Surrogate-model predictions

We ran estimated r²SCAN+rVV10 on Fd-3m HfW2(110) on C2/c BiVO4(010) (remark: this method failed a lab check: work of separation) and found that its work of separation is 2.61 J/m². We ran estimated r²SCAN+rVV10 on P63/mmc Ti2AlC(0001) on R-3m Sb2Te2Se(0001) (remark: this method failed a lab check: work of separation) and found that its work of separation is 2.51 J/m². When orthorhombic Hf3AlN (021) grown on orthorhombic BaI2 (001) is calculated with estimated r²SCAN+rVV10 (remark: this method failed a lab check: work of separation), the work of separation is 0.74 J/m². We ran estimated r²SCAN+rVV10 on CuPd (110)/CoSi (110) (FeSi structure) (remark: this method has passed no lab check, and failed one on pairs that react) and found that its work of separation is 3.57 J/m². We ran estimated r²SCAN+rVV10 on cubic TiCoSb (110) grown on hexagonal BN (0001) and found that its work of separation is 0.35 J/m². We ran estimated r²SCAN+rVV10 on hexagonal Nb2AlC (10-10) grown on hexagonal Sm (0001) and found that its work of separation is 2.59 J/m². When P4/mmm TaRu(101) on Fm-3m CsF(100) is calculated with estimated r²SCAN+rVV10 (remark: this method failed a lab check: work of separation), the work of separation is 1.13 J/m². We ran estimated r²SCAN+rVV10 on orthorhombic CoB (001) grown on hexagonal Cd (0001) and found that its work of separation is 2.42 J/m². When rhombohedral MoB2 (01-12) grown on hexagonal Ti2InN (0001) is calculated with estimated r²SCAN+rVV10, the work of separation is 4.39 J/m². We ran estimated r²SCAN+rVV10 on I4/mmm Y2BiO2(101) on Cmcm CaAg(010) and found that its work of separation is 1.24 J/m². When P-3m1 MgO2H2(0001) on P-3m1 ZrS2(0001) is calculated with estimated r²SCAN+rVV10, the work of separation is 0.3 J/m². When orthorhombic Nb2C (201) grown on monoclinic Ba2TiO4 (001) is calculated with estimated r²SCAN+rVV10 (remark: this method failed a lab check: work of separation), the work of separation is 1.9 J/m².